Q: What does ML-r2SCAN meta-GGA give for the ScPd/ZnO(10-10) contact?
A: The interface energy is -3.30 J/m².

Q: What does ML-r2SCAN meta-GGA give for the TiNi3/CdS(0001) contact?
A: The interface energy is 0.67 J/m².

Q: What does ML-r2SCAN+rVV10 with HSE06 band edges give for bcc Mo(110)/trigonal BiPO4(10-10) (remark: this method failed a lab check)?
A: The electron barrier is 1.93 eV.

Task: estimate the ML-r2SCAN+D3 result for melt-quenched amorphous Ge0.15As0.11Te0.74 (remark: a learned potential made the glass).
Answer: predicted gap without tail states 0.95 eV

Task: estimate the ML-r2SCAN meta-GGA result for NaSi2N3 in Cmc21.
Answer: static dielectric constant 8.4

Task: estimate the ML-r2SCAN meta-GGA result for amorphous Si79Ba21 oxynitride with 21% N (remark: a learned potential made the glass).
Answer: static dielectric constant 7.7

Q: What does ML-r2SCAN+rVV10 give for Nb3SCl3Br4 in P3m1?
A: The hole mass is 9.5 m_e.

Task: estimate the ML-HSE06+SOC result for Si1−xGex (x = 0.9375)/Si1−xGex (x = 0.6875), coherently strained to (110)-oriented Si (remark: this method failed a lab check).
Answer: electron barrier from the first layer into the second -0.03 eV

Task: estimate the ML-HSE06+SOC result for AlP1−xSbx (x = 0.3125)/GaAs, coherently strained to (001)-oriented Si (remark: this method failed a lab check).
Answer: electron barrier from the first layer into the second 0.35 eV

Q: What does ML-r2SCAN+rVV10 with HSE06 band edges give for rutile IrO2(100)/Ga6O(0001) [R-3m] (remark: this method failed a lab check)?
A: The electron barrier is 0.59 eV.

Q: What does ML-r2SCAN meta-GGA give for the (211) surface of TiSr2GeO6 in Fm-3m?
A: The ionization potential is 6.38 eV.

Task: estimate the ML-r2SCAN meta-GGA result for the (10-10) surface of lanthanum monoarsenide in P-6m2.
Answer: surface energy 0.77 J/m²

Q: What does ML-r2SCAN with HSE06 band edges give for the GdSi2/GaN(0001) contact (remark: this method failed a lab check; 4f levels left out)?
A: The electron barrier is 0.54 eV.

Q: What does ML-r2SCAN meta-GGA give for Sn4Cr7Y2Ge3 in P-62m?
A: The mean linear thermal expansion at 300 K is 14.9 ppm/K.

Q: What does ML-TASK give for ZnNaSbSe4 in I-4?
A: The predicted band gap is 2.17 eV.

Task: estimate the ML-r2SCAN+rVV10 result for K2ReCl5Sn in I4mm.
Answer: mean electron effective mass 1.85 electron masses

Task: estimate the ML model of a dielectric-dependent hybrid+SOC result for La0.5Y0.5Al0.5Sc0.5O3/LaScxIn1−xO3 (x = 0.5), coherently strained to (001)-oriented BiScO3 (remark: this method failed a lab check).
Answer: hole barrier from the first layer into the second -0.04 eV

Task: estimate the ML-r2SCAN with hybrid band edges result for the 4H-SiC/a-Lu0.9Ba0.1O1.45 interface (remark: a learned potential made the glass; this method failed a lab check).
Answer: electron barrier -0.06 eV

Q: What does ML-r2SCAN+rVV10 with HSE06 band edges give for the tetragonal SnO2(100)/c-BN(110) heterointerface?
A: The valence offset (film less substrate) is -1.64 eV.

Task: estimate the ML-r2SCAN+rVV10 with HSE06 band edges result for the orthorhombic Na3AgO2(110)/tetragonal Cu2CdGeSe4(001) heterointerface.
Answer: valence offset (film less substrate) -0.04 eV

Q: What does ML-r2SCAN meta-GGA give for amorphous As84Ti11Y5 oxynitride with 25% N (remark: a learned potential made the glass)?
A: The predicted gap with tail states is 2.16 eV.

Q: What does ML-r2SCAN+rVV10 with HSE06 band edges give for the orthorhombic SrZnO2(001)/trigonal SrMg2N2(0001) heterointerface?
A: The valence offset (film less substrate) is -1.99 eV.

Q: What does ML-HSE06 hybrid DFT give for RhRb3O3 in Cmcm?
A: The electronic permittivity is 3.21.

Task: estimate the ML-r2SCAN meta-GGA result for a neutral Rh vacancy defect in Sn3Rh2S3 in R-3 (rhodium-rich environment).
Answer: formation energy 3.36 eV

Task: estimate the ML-r2SCAN+U result for YV3Co4O12 in Im-3 (at 300 K).
Answer: isotopically pure lattice thermal conductivity 7.4 W/(m K)

Q: What does ML-r2SCAN+rVV10 give for Na3AgBr4 in Pm-3m (remark: without LO-TO splitting)?
A: The highest zone-center phonon frequency is 162 cm⁻¹.

Q: What does ML-r2SCAN meta-GGA give for Ca2LuRuO6 in P21/c?
A: The hole mass is 3.7 m_e.

Task: estimate the ML-r2SCAN meta-GGA result for amorphous As73Ta27 oxide (remark: a learned potential made the glass).
Answer: predicted gap with tail states 3.40 eV

Q: What does ML-r2SCAN+rVV10 give for tetragonal Sn(101) on monoclinic Te2O5(10-1) (remark: this method failed a lab check)?
A: The work of separation is 1.49 J/m².

Q: What does ML-r2SCAN+rVV10 give for the (112) surface of HoTe2 in P4/nmm?
A: The surface energy is 0.53 J/m².

Task: estimate the ML-r2SCAN+rVV10 result for monoclinic Nb2O5(100) on rhombohedral SrCN2(11-20) (remark: this method failed a lab check).
Answer: work of separation 0.92 J/m²

Task: estimate the ML-r2SCAN meta-GGA result for a neutral Os vacancy defect in Ag3Os4Eu7 in P4/mmm (osmium-rich environment).
Answer: formation energy 0.60 eV